TeSe<sub>4</sub>S<sub>4</sub>O (P4/nmm); ML-r2SCAN+rVV10 and r2SCAN; e⁻ polaron binding energy 16 meV
GeHfIrO<sub>6</sub> (Cm); ML-HSE06, on the structure from r2SCAN, of the electrons alone, at long wavelengths; refractive index 2.41
Cs<sub>24</sub>GdGa<sub>7</sub>O<sub>20</sub>F<sub>12</sub> (P2<sub>1</sub>); ML-HSE; energy by which FM order is favored over the best competing order -1 meV per magnetic atom
FMoO<sub>3</sub> (C2/c); ML-r2SCAN+U and HSE06; ionic permittivity 4.56